Predictions of a model fitted to DFT for known or invented materials (not simulated directly)

Within ML-r2SCAN+rVV10, amorphous Hf72Sc28 oxynitride with 8% N (remark: a learned potential made the glass) is found to have a density ρ of 8.2 g/cm³. amorphous Co81B14Mo5 was studied in ML-DFT (r2SCAN) (remark: a learned potential made the glass), where its density ρ equals 8.7 g/cm³. Within ML-DFT (r2SCAN), NiGaB metallic glass (atomic ratio Ni:Ga:B = 65:23:12) (remark: a learned potential made the glass) is found to have a density ρ of 8.4 g/cm³. Within ML-r2SCAN+rVV10, a-GeSbTe (atomic ratio Ge:Sb:Te = 27:15:58) (remark: a learned potential made the glass) is found to have a density ρ of 5.7 g/cm³. amorphous Al50Ta36Hf14 oxide was studied in ML-r2SCAN+rVV10 (remark: a learned potential made the glass), where its density ρ equals 6.3 g/cm³. a-Zr19.5W8.5Sn2.4O69.5 was studied in ML-r2SCAN+rVV10 (remark: a learned potential made the glass), where its density ρ equals 5.8 g/cm³. FeBC metallic glass (atomic ratio Fe:B:C = 84:11:5) was studied in ML-DFT (r2SCAN) (remark: a learned potential made the glass), where its density ρ equals 7.4 g/cm³. Within ML-r2SCAN+rVV10, a-FeTeSe (atomic ratio Fe:Te:Se = 42:26:32) (remark: a learned potential made the glass) is found to have a density ρ of 5.6 g/cm³. amorphous W56Li41Ta3 was studied in ML-DFT (r2SCAN) (remark: a learned potential made the glass), where its density ρ equals 11.6 g/cm³. a-InBiS (atomic ratio In:Bi:S = 53:26:21) was studied in ML-r2SCAN+rVV10 (remark: a learned potential made the glass), where its density ρ equals 6.7 g/cm³. Within ML-r2SCAN+rVV10, a-Ba19Si15.1Zr5.6O60.3 (remark: a learned potential made the glass) is found to have a density ρ of 4.5 g/cm³. Within ML-r2SCAN+rVV10, ZrGa metallic glass (atomic ratio Zr:Ga = 82:18) (remark: a learned potential made the glass) is found to have a density ρ of 6.5 g/cm³. Within ML-DFT (r2SCAN), amorphous Ti67N33 (remark: a learned potential made the glass) is found to have a density ρ of 4.7 g/cm³. Within ML-r2SCAN+rVV10, amorphous Si90Al6Ge4 oxide (remark: a learned potential made the glass) is found to have a density ρ of 2.3 g/cm³. a-HfGeAs (atomic ratio Hf:Ge:As = 22:24:54) was studied in ML-r2SCAN+rVV10 (remark: a learned potential made the glass), where its density ρ equals 7.5 g/cm³. amorphous Al51La41Nb8 oxide was studied in ML-r2SCAN+rVV10 (remark: a learned potential made the glass), where its density ρ equals 4.8 g/cm³. a-Ge33.6Y3.3O44.8N18.3 was studied in ML-r2SCAN+rVV10 (remark: a learned potential made the glass), where its density ρ equals 4.5 g/cm³. a-InGeSe (atomic ratio In:Ge:Se = 17:22:61) was studied in ML-r2SCAN+rVV10 (remark: a learned potential made the glass), where its density ρ equals 4.9 g/cm³. Within ML-r2SCAN+rVV10, a-InSiTe (atomic ratio In:Si:Te = 18:45:37) (remark: a learned potential made the glass) is found to have a density ρ of 4.6 g/cm³. Within ML-r2SCAN+rVV10, a-In31.5Si5.5Zn2.4O60.6 (remark: a learned potential made the glass) is found to have a density ρ of 6.2 g/cm³. FeCoMoB metallic glass (atomic ratio Fe:Co:Mo:B = 61:20:6:13) was studied in ML-DFT (r2SCAN) (remark: a learned potential made the glass), where its density ρ equals 7.9 g/cm³. a-Al45.8O24.9N29.2 was studied in ML-r2SCAN+rVV10 (remark: a learned potential made the glass), where its density ρ equals 3.1 g/cm³. Within ML-DFT (r2SCAN), TiFeNbB metallic glass (atomic ratio Ti:Fe:Nb:B = 54:21:8:17) (remark: a learned potential made the glass) is found to have a density ρ of 5.6 g/cm³. amorphous Sb12Ge5Te77S6 was studied in ML-r2SCAN+rVV10 (remark: a learned potential made the glass), where its density ρ equals 5.6 g/cm³.